# Surrogate-model predictions for materials that may not exist (not first-principles results)

When the N-terminated diamond (110)/Ni<sub>2</sub>Ga<sub>3</sub> interface is calculated with ML-r2SCAN with HSE06 band edges (remark: this method failed a lab check), the p-type SBH is 3.0 eV.
We ran ML-r2SCAN with HSE06 band edges on the ZnO (000-1)/TiPt<sub>8</sub> interface (remark: this method failed a lab check) and found that its p-type SBH is 2.3 eV.